Estimates for ideal, clean interfaces

Crystal, Theory, Remark, Work of separation [J/m²]
α-Al(100)/trigonal La2O2Se(0001) stack, ML-r2SCAN+rVV10, this method failed a lab check: work of separation, 1
cubic TaC(100)/cubic SrS(100) stack, ML-r2SCAN+rVV10, this method failed a lab check: work of separation, 0.6
trigonal HfS2(0001)/cubic LiBr(110) stack, ML-r2SCAN+rVV10, -, 0.2
tetragonal Fe2B(211)/hexagonal MoC(10-11) stack, ML-r2SCAN+rVV10, -, 4
orthorhombic Ag2GeS3(100)/tetragonal ZrO2(101) stack, ML-r2SCAN+rVV10, -, 0.4
tetragonal Pd4S(100)/monoclinic BiO2(100) stack, ML-r2SCAN+rVV10, this method failed a lab check: work of separation, 1.7
C40 TaGe2(0001)/fcc Pt(111) stack, ML-r2SCAN+rVV10, -, 4.5
hexagonal ScB2(11-20)/orthorhombic FeAl6(001) stack, ML-r2SCAN+rVV10, -, 2.8
interface between Pb(111) and WSi2(101) (molybdenum disilicide structure), ML-r2SCAN+rVV10, "this method has passed no lab check, and failed one on pairs that react", 1.4
orthorhombic HfSi(110)/orthorhombic Sc2Se3(001) stack, ML-r2SCAN+rVV10, this method failed a lab check: work of separation, 1.3
Pa-3 MgSe2(100) on P42/mnm MgF2(100), ML-r2SCAN+rVV10, -, 0.7
CsCl-type SmRh(111)/fcc Cu(100) stack, ML-r2SCAN+rVV10, -, 3.1
cubic CdS(111)A/hexagonal WS2(0001) stack, ML-r2SCAN+rVV10, -, 0.3
Pm-3m BaMoO3(110) on Fm-3m ZrO2(110), ML-r2SCAN+rVV10, this method failed a lab check: work of separation, 2
P-3m1 TiTe2(0001) on Pm-3m CoGa(110), ML-r2SCAN+rVV10, -, 0.8
Fd-3m Si(111) on P63/mmc InGaO3(10-12), ML-r2SCAN+rVV10, -, 2.4
hexagonal Mo2GaC(0001)/cubic MnS(100) stack, ML-r2SCAN+rVV10, this method failed a lab check: work of separation, 2.3
Pm-3m TbHg(111) on P63/mmc V2AlC(0001), ML-r2SCAN+rVV10, -, 3.3
Cmcm ZrSi2(021) on Pm-3m TbMg(100), ML-r2SCAN+rVV10, -, 2.8
orthorhombic Ag2GeO3(001)/rhombohedral MgCO3(10-14) stack, ML-r2SCAN+rVV10, -, 1
Fm-3m Cu(110) on F-43m TiPtGe(110), ML-r2SCAN+rVV10, this method failed a lab check: work of separation, 3.4
Pmmn TaNi3(010) on Im-3m Nb(111), ML-r2SCAN+rVV10, -, 5
hexagonal TaSi2(0001)/orthorhombic As2O5(110) stack, ML-r2SCAN+rVV10, this method failed a lab check: work of separation, 3
cubic BAs(110)/trigonal GeO2(10-11) stack, ML-r2SCAN+rVV10, -, 1.4